Approximate values from a learned model for possibly hypothetical materials (not calculations):

[ML-r²SCAN+rVV10] α-In2Se3 monolayer (octahedral In down) on a V(110) electrode: work of adhesion W_adh for rigid separation = 6.06 J m⁻²
[ML-r²SCAN+rVV10] α-In2Se3 monolayer (tetrahedral In down) on a CoSi2(110) electrode: work of adhesion W_adh for rigid separation = 0.82 J m⁻²
[ML-r²SCAN+rVV10] PtS2 monolayer on a NbS2 electrode: work of adhesion W_adh for rigid separation = 0.29 J m⁻²
[ML-r²SCAN+rVV10] WSe2 monolayer on a Zr(10-10) electrode: work of adhesion W_adh for rigid separation = 1.71 J m⁻²
[ML-r²SCAN+rVV10] MoSi2N4 monolayer on an IrO2(110) electrode: work of adhesion W_adh for rigid separation = 0.51 J m⁻²
[ML-r²SCAN+rVV10] monolayer GaS on NiSi2(110): work of adhesion W_adh for rigid separation = 0.31 J m⁻²
[ML-r²SCAN+rVV10] InSe monolayer on a CoSi2(111) electrode: work of adhesion W_adh for rigid separation = 0.32 J m⁻²
[ML-r²SCAN+rVV10] GaS monolayer on a Bi(0001) electrode: work of adhesion W_adh for rigid separation = 0.21 J m⁻²
[ML-r²SCAN+rVV10] monolayer SnSe on Co(0001): work of adhesion W_adh for rigid separation = 2.30 J m⁻²
[ML-r²SCAN+rVV10] BiOCl monolayer on a Pb(110) electrode: work of adhesion W_adh for rigid separation = 0.28 J m⁻²
[ML-r²SCAN+rVV10] TiS3 monolayer on a Pd(100) electrode: work of adhesion W_adh for rigid separation = 1.92 J m⁻²
[ML-r²SCAN+rVV10] h-BN monolayer on a Ti(0001) electrode: work of adhesion W_adh for rigid separation = 1.81 J m⁻²